Machine-learning estimates, not calculations

Calculations on S occupying one C site and substitutional Sc on the C site on neighbouring sites in diamond with ML-estimated HSE06 yield a fixed-charge binding energy for S_C(0) + Sc_C(-1) → S_C–Sc_C(-1) of 1.18 eV.
Calculations on a nearest-neighbor pair of Zn substituting for Al and a Lu_Al substitution in theta-Al2O3 (space group C2/m) with ML-estimated HSE06 yield a binding energy of the pair in charge state -1 of 0.08 eV.
With ML-r2SCAN, we obtain for vacancy-mediated nitrogen diffusion in ZrO2 (space group P42/nmc) (tetragonal, on O's site, paired with a vacancy of O, charge +3) a diffusion barrier of 1.07 eV.
With estimated HSE06, we obtain for interstitial Bi diffusion in AlAs (space group F-43m) (zinc-blende, charge +3) a migration barrier of 1.63 eV.
Calculations on the -1 state of Ga interstitial in Ge (space group Fd-3m) (diamond-cubic) with ML-estimated r2SCAN yield a diffusion barrier of 0.7 eV.
Calculations on the C_Ga-F_N complex in hexagonal GaN with surrogate HSE06 yield a pair binding energy at total charge 0 of 2.12 eV.
Calculations on a single Be atom replacing Al next to Nb substituting for Al in wurtzite AlN with ML-estimated HSE06 (remark: shallow levels aren't counted) yield a +1/0 charge-state transition energy above the VBM of 3.53 eV.
Calculations on S occupying one O site as a nearest neighbour of the As_O substitutional defect in quartz-type GeO2 with ML-predicted HSE06 yield a neutral-state association energy of 0.76 eV.
With ML-r2SCAN, we obtain for vacancy-assisted P on Ru sites (with V_Ru) in Ru (space group P63/mmc) (hcp) a migration barrier of 1.76 eV.
Calculations on a potassium atom occupying a silicon site next to a Be_i interstitial in alpha-quartz SiO2 (space group P3221) with ML-estimated HSE06 (remark: shallow levels aren't counted) yield a +1/0 level relative to the VBM of 2.97 eV.
Calculations on interstitial F next to interstitial Ni in zinc-blende InP with ML-estimated HSE06 yield a defect-pair binding energy for F_i(-1) + Ni_i(+1) → F_i–Ni_i(0) of 0.6 eV.
Calculations on Nb in place of one Y atom beside C substituting for Y in bixbyite Y2O3 with estimated HSE06 yield a binding energy at E_F = the conduction band's bottom of 1.54 eV.
With ML-predicted HSE06, we obtain for a Sn_Mo substitution beside Lu on the Mo site in bulk 2H-MoS2 a E_B (neutral) of 0.08 eV.
With ML-r2SCAN, we obtain for the +2 state of the interstitial Co atom in anatase TiO2 a migration enthalpy of 0.74 eV.
Calculations on W on Hf's site next to interstitial Na in HfZrO4 (space group Pc) (an ordered alloy) with ML-predicted HSE06 (remark: shallow levels aren't counted) yield a transition level above valence band (0/-2) of 4.71 eV.
With ML-HSE06, we obtain for the nearest-neighbour pair of interstitial N and an extra Be atom between lattice sites in hexagonal La2O3 a binding energy for all-neutral constituents of 1.5 eV.